Output of a DFT surrogate for materials that may not exist

formula & space group & method & universal elastic anisotropy (AU) \\
\hline
Hf2HgCaO6 & C2/c & ML-DFT (r2SCAN) & 1.85 \\
Zn6RuNiCa2 & R-3m & ML-DFT (r2SCAN) & 3.5 \\